Estimated by a model fitted to DFT

compound  method  remark  work of separation [J/m²]
Ir₂P(110) deposited on YGe(010)  estimated r2SCAN+rVV10  -  3.37
cubic CdSe(110) deposited on NaAlF₄(010)  estimated r2SCAN+rVV10  -  0.21
R-3c Ni3C(01-12) on Fm-3m Ni(111)  estimated r2SCAN+rVV10  -  3.94
ScSb(100) deposited on Zr₃O(0001)  estimated r2SCAN+rVV10  -  2.69
TiSi(001) deposited on BaSnF₆(11-20)  estimated r2SCAN+rVV10  this method failed a lab check: work of separation  1
Ni₂Ge(100) deposited on Ta₃S₂(010)  estimated r2SCAN+rVV10  -  1.04
TmIn₃(100) deposited on V₃Ge(110)  estimated r2SCAN+rVV10  -  3.47
Fm-3m Co2MnAl(111) on P63/mcm Hf5Si3(0001)  estimated r2SCAN+rVV10  -  4.33
LiPd(10-10) deposited on LaOCl(001)  estimated r2SCAN+rVV10  this method failed a lab check: work of separation  0.72
CrB(010) deposited on tetragonal HfO₂(001)  estimated r2SCAN+rVV10  this method failed a lab check: work of separation  2.22
CoSi₂(111) deposited on Li₃N(11-20)  estimated r2SCAN+rVV10  this method failed a lab check: work of separation  2.93
FePt(001) deposited on SrSe(100)  estimated r2SCAN+rVV10  this method failed a lab check: work of separation  1.24